Estimates from a network trained on simulations for real and hypothetical materials (not simulated directly)

Calculations on the (100) face of Na2CdSnSe2S2 [#10] with ML-RPBE yield a DFT-RPBE adsorption energy E_ads of S of 0.8 eV.
Calculations on the (100) face of La2Ir2In [#127] with ML-DFT-r2SCAN yield an E_ads of NH3 (r2SCAN) of -0.7 eV.
Calculations on the (10-1) face of lanthanum diphosphide (LaP2) [#15] with ML-RPBE yield a DFT-RPBE adsorption energy E_ads of H of 0.2 eV.
Calculations on the (011) face of IrPbCaTe3 [#44] with ML-DFT-r2SCAN yield an energy of oxygen adsorption with the regularized-restored SCAN (r²SCAN) functional of 0.4 eV.
With ML-DFT-r2SCAN, we obtain for the (11-22) face of Zr2IrGa3 [#194] an energy of hydrogen adsorption with the regularized-restored SCAN (r²SCAN) functional of -0.8 eV.
With ML-RPBE, we obtain for the (111) face of LaCo2O4 [#15] a DFT-RPBE adsorption energy E_ads of N of 1.4 eV.
With ML-RPBE, we obtain for the (0001) face of Pd3K2S2 [#166] a DFT-RPBE adsorption energy E_ads of N of 1.8 eV.
With an ML model of the study of adsorption in HSE06+D4 (starting from r²SCAN's structures), we obtain for the (010) face of V2CoGe [#11] a N adsorption energy (HSE06+D4) of -2.1 eV.
With ML-RPBE, we obtain for the (0001) face of Zr4C2Se [#166] a DFT-RPBE adsorption energy E_ads of Cl of -2.5 eV.
Calculations on the (0001) face of Ta2Ca2C [#194] with ML-RPBE yield a CO adsorption energy (RPBE) of -1.1 eV.
With ML-BEEF-vdW, on RPBE's structures, we obtain for the (11-21) surface of Te2Ni [P-31m] an E_ads(H) from BEEF-vdW of 0.3 eV.
Calculations on the (230) face of MgCd3Te4 [#31] with ML-RPBE yield a CO adsorption energy (RPBE) of -0.2 eV.
With ML-DFT-r2SCAN, we obtain for the (0001) face of Ag2HfMoO6 [#163] an energy of sulfur adsorption with the regularized-restored SCAN (r²SCAN) functional of 0.9 eV.
Calculations on the (011) face of OsSn3O8 [#71] with ML-RPBE yield a DFT-RPBE adsorption energy E_ads of C of 3.6 eV.
With ML-DFT-r2SCAN, we obtain for the (001) face of Nb3Rh2 [#139] an energy of oxygen adsorption with the regularized-restored SCAN (r²SCAN) functional of -1.4 eV.
Calculations on the (012) surface of Ga3RhSi4 [P21/m] with ML-RPBE yield a DFT-RPBE adsorption energy E_ads of H of -0.4 eV.
Calculations on the (110) face of K2Mg3Te4 [#8] with an ML model of the study of adsorption in HSE06+D4 (starting from r²SCAN+rVV10's structures) yield an O adsorption energy (HSE06+D4) of 0.7 eV.
With ML-RPBE, we obtain for the (510) face of MnAg4Pd4O11 [#12] a DFT-RPBE adsorption energy E_ads of H of -1.3 eV.
Calculations on the (01-12) face of Na2Hf2Nb2Si3 [#164] with an ML model of the study of adsorption in HSE06+D4 (starting from r²SCAN's structures) yield a HSE06-D4 adsorption energy of CO of -2.6 eV.
With ML-RPBE, we obtain for the (100) face of Be2In3Sb3Te2 [#44] a DFT-RPBE adsorption energy E_ads of N of 0.8 eV.
With ML-RPBE, we obtain for the (110) surface of In5Sn9Ge6Pd30 [P-1] a DFT-RPBE adsorption energy E_ads of O of 1.1 eV.
With ML-RPBE, we obtain for the (111) face of Ta6Nb5W9 [#221] a DFT-RPBE adsorption energy E_ads of N of -2.0 eV.
With an ML model of the study of adsorption in HSE06 (starting from r²SCAN's structures), we obtain for the (110) surface of TaRu [Pm-3m] a HSE06-calculated oxygen adsorption energy ΔE_O of -2.2 eV.
Calculations on the (100) face of Th2ScC2As [#123] with an ML model of the study of adsorption in HSE06+D4 (starting from r²SCAN+rVV10's structures) yield a H adsorption energy (HSE06+D4) of -0.9 eV.